Properties predicted by machine learning for possibly hypothetical materials (not simulated directly).

- tetragonal YFeSr$_{2}$SbO$_{3}$ (P4/nmm, no. 129), 300 K: ML-r2SCAN κ-weighted median phonon relaxation time 4.6 ps
- rhombohedral ZrRb$_{2}$TeO$_{6}$ (R$\bar{3}$, no. 148), 300 K: ML-r2SCAN κ-weighted median phonon relaxation time 9.1 ps
- monoclinic MnTeO$_{4}$ (P2$_{1}$/c, no. 14), 300 K: ML-r2SCAN+U κ-weighted median phonon relaxation time 11.5 ps
- orthorhombic RuCaSc$_{2}$O$_{6}$ (Pna2$_{1}$, no. 33), 300 K: ML-r2SCAN+U κ-weighted median phonon relaxation time 7.5 ps
- RhSbTe (P213), at 300 K: ML-r2SCAN κ-weighted median phonon relaxation time 28.2 ps
- rhombohedral ordered Sr$_{0.375}$Ca$_{0.625}$Te (R$\bar{3}$m, no. 166), 300 K: ML-r2SCAN+rVV10 κ-weighted median phonon relaxation time 20.4 ps
- orthorhombic ScKSiGe$_{21}$Se$_{13}$ (Imma, no. 74), 300 K: ML-r2SCAN+rVV10 κ-weighted median phonon relaxation time 8.0 ps
- monoclinic La$_{2}$CaGeO$_{6}$ (P2$_{1}$/c, no. 14), 300 K: ML-r2SCAN κ-weighted median phonon relaxation time 11.2 ps
- monoclinic TiNa$_{2}$O$_{3}$ (C2/c, no. 15), 300 K: ML-r2SCAN κ-weighted median phonon relaxation time 6.5 ps
- Li4SnS4 (I4/mmm), at 300 K: ML-r2SCAN κ-weighted median phonon relaxation time 7.7 ps
- cubic ordered MgSe$_{0.75}$S$_{0.25}$ (P$\bar{4}$3m, no. 215), 300 K: ML-r2SCAN κ-weighted median phonon relaxation time 47 ps
- monoclinic NiCoO$_{5}$As (P2$_{1}$/c, no. 14), 300 K: ML-r2SCAN κ-weighted median phonon relaxation time 16.2 ps
- orthorhombic ZnHoCsS$_{3}$ (Cmcm, no. 63), 300 K: ML-r2SCAN+rVV10 κ-weighted median phonon relaxation time 10.4 ps
- rhombohedral Pd$_{3}$FeCaO$_{8}$ (R$\bar{3}$m, no. 166), 300 K: ML-r2SCAN+U κ-weighted median phonon relaxation time 14.9 ps
- rhombohedral ordered SrTe$_{0.25}$S$_{0.75}$ (R$\bar{3}$m, no. 166), 300 K: ML-r2SCAN+rVV10 κ-weighted median phonon relaxation time 11.7 ps
- K2CaCd2O4 (C2/m), at 300 K: ML-r2SCAN κ-weighted median phonon relaxation time 5.8 ps